1. Ca4V2O9 (P-3c1, no. 165): ML-G0W0 with spin-orbit coupling estimated electronic band gap 4.1 eV
2. Al3Tl10HBr19 (P-62c): ML-HSE06 estimated electronic band gap 3.0 eV
3. La3AlGe3 (Imm2, no. 44): ML-HSE06 estimated electronic band gap 0.0 eV
4. monoclinic Eu2SiO4: ML-HSE06 estimated electronic band gap 2.5 eV
5. Li2TaAsO6 (R3, no. 146): ML-HSE06 estimated electronic band gap 4.6 eV
6. ordered Al2Te0.5S2.5 (C2, no. 5): ML-HSE06 estimated electronic band gap 3.2 eV
7. K2Tl3AsCl6 (C2/m, no. 12): ML-HSE06 estimated electronic band gap 2.9 eV
8. Ba8Ge3Sb4O24 (Cmmm, no. 65): ML-HSE06 estimated electronic band gap 2.7 eV
9. Cd2Ge3O8 (P4_332, no. 212): ML-G0W0 with spin-orbit coupling estimated electronic band gap 4.3 eV
10. Sc8As6Se (Fm-3m, no. 225): ML-HSE06 estimated electronic band gap 0.0 eV
11. ScThMoO4(SeO4) (I-4, no. 82): ML-HSE06 estimated electronic band gap 3.0 eV
12. BeIn2Te4 (I-4, no. 82): ML-HSE06 estimated electronic band gap 1.8 eV
13. Cu6C3Br2 (P2_1/c, no. 14): ML-HSE06 estimated electronic band gap 0.3 eV
14. Pt3RuO3 (P6_3/m, no. 176): ML-HSE06 estimated electronic band gap 0.0 eV
15. C14H14BrNO4 (Pbcn, no. 60): ML-HSE06 estimated electronic band gap 3.8 eV
16. K3Ba2SrTi3Ta3O18 (P3m1): ML-DD-r²SCANH with spin-orbit coupling estimated electronic band gap 4.0 eV
17. Cr15Ta16WO88 (R3m, no. 160): ML-HSE06 estimated electronic band gap 3.1 eV
18. AcY3BeGaSi4 (P3m1, no. 156): ML-HSE06 estimated electronic band gap 0.0 eV
19. ScInTi (P-3m1, no. 164): ML-HSE06+D3 estimated electronic band gap 0.0 eV
20. Ti3Ga10P5 (Pmn2_1, no. 31): ML-GW (G0W0 from r²SCAN) estimated electronic band gap 0.2 eV
21. KCdSb (Pbca, no. 61): ML-G0W0 from HSE06 with spin-orbit coupling estimated electronic band gap 0.6 eV
22. ordered Ba1.5Ca0.5Si (Pmc2_1, no. 26): ML-HSE06 estimated electronic band gap 0.4 eV
23. Br(Gd3)F (P63/mmc): ML-HSE06 estimated electronic band gap 0.0 eV
24. Ni3Pd2Au6 (P-1): ML-HSE06 estimated electronic band gap 0.0 eV
25. ordered Cd0.5Hg0.5Ga2S4 (I-4, no. 82): ML-HSE06+D3 estimated electronic band gap 2.9 eV
26. MgFeSb (Cmme, no. 67): ML-HSE06 estimated electronic band gap 0.0 eV
27. NaPbAlF6 (P-1): ML-HSE06 estimated electronic band gap 6.9 eV
28. MnSn2Te4 (R-3m, no. 166): ML-HSE06 estimated electronic band gap 0.0 eV
29. MgAl2GeN4 (I-4, no. 82): ML-HSEsol estimated electronic band gap 4.5 eV
30. SrIn2Ge2Sb2 (P-31m, no. 162): ML-HSE06 estimated electronic band gap 0.0 eV
31. YHO (P21/c): ML-HSE06 estimated electronic band gap 4.7 eV
32. Li2GeCl4 (P2_12_12, no. 18): ML-HSE06 estimated electronic band gap 4.4 eV